Machine-learning estimates, not calculations

ML-HSE06 run on monoclinic ZrO2, Ta on the Zr sublattice adjacent to the B_Zr substitutional defect (remark: shallow levels aren't counted) finished: ε(+3/+2) above the valence band maximum = 0.3 eV
estimated HSE06 run on zinc-blende GaAs, complex of substitutional F on the As sublattice and an extra, interstitial Co atom (remark: shallow levels aren't counted) finished: (+1/-1) level measured from the valence band maximum = 0.9 eV
estimated HSE06 run on InGaZnO4 (P2/m), Be_In-Se_O pair, an ordered alloy (remark: shallow levels aren't counted) finished: energy of the +3/+1 transition above the valence band top = 0.98 eV
estimated HSE06 run on bixbyite In2O3 (Ia-3), nearest-neighbor pair of Ta at an In site and a Mn atom occupying an In site (remark: shallow levels aren't counted) finished: (+3/+2) level measured from the valence band maximum = 0.75 eV
ML-predicted HSE06 run on α-Al2O3, Ag_Al-F_O complex (remark: shallow levels aren't counted) finished: ε(0/-1) above the valence band maximum = 1.8 eV
estimated HSE06 run on β-Si3N4, nearest-neighbour configuration of Br at a site normally held by N and a single Ti atom replacing Si (remark: shallow levels aren't counted) finished: thermodynamic charge transition level (-1/-2) from the valence band = 5.11 eV
ML-estimated HSE06 run on c-Si, complex of Al occupying one Si site and Au at a site normally held by Si at nearest-neighbour separation (remark: shallow levels aren't counted) finished: (0/-1) level measured from the valence band maximum = 0.61 eV
ML-predicted HSE06 run on BN (F-43m), nearest-neighbour pair of substitutional O on the N site and Ga at a site normally held by N (remark: shallow levels aren't counted) finished: thermodynamic +1/0 level above the valence band = 2.44 eV
ML-predicted HSE06 run on bixbyite Y2O3, complex of a single C interstitial and an extra Ni atom between lattice sites at nearest-neighbour separation (remark: shallow levels aren't counted) finished: transition level above valence band (+2/+1) = 2.49 eV
ML-HSE06 run on wurtzite GaN (P63mc), Ga_N-Sr_Ga pair (remark: shallow levels aren't counted) finished: position of the +3/+1 level above the VBM = 1.44 eV
surrogate HSE06 run on zinc-blende SiGe, Ni_Si substitutional defect adjacent to the N-on-Si substitution, an ordered alloy (remark: shallow levels aren't counted) finished: -1/-2 ionization level above the VBM = 1 eV
ML-HSE06 run on ferroelectric orthorhombic HfO2, F_O-Re_Hf pair (remark: shallow levels aren't counted) finished: -1/-2 ionization level above the VBM = 4.98 eV